Formula  Space group  System  Functional  Remark  Result
K₂H₄Pt  No. 174  -  ML-HSE06+D3  -  formation enthalpy -0.41 eV/atom
La7GeN5  Cmcm  -  ML-HSE  -  estimated E_g 0.00 eV
Bi2CdF12  P-1  -  ML-HSE  -  estimated E_g 4.43 eV
ordered GeSe₀.₂₅S₀.₇₅  No. 2  point defect Ga_Ge  an ML model of the study of a defect (r²SCAN+rVV10, against HSE06's band edges)  further charges may be stable  energy of formation of the defect with the Fermi energy at the gap centre, in the growth limit that favours it 0.87 eV
CoCuAs  No. 14  -  ML-r²SCAN  -  bulk elastic modulus 142 GPa
InPb₂(101̄0)  No. 164  -  ML-r²SCAN  -  work function Φ 3.86 eV
GaTaO₄ (gallium tantalate)  No. 13  gallium diffusion via vacancies, ion charge: 3, path: the easiest  ML-r²SCAN on a learned potential's paths  -  E_mig 2.32 eV
Ba₈Ga₇  No. 198  -  ML-r²SCAN  -  estimated E_g 0.00 eV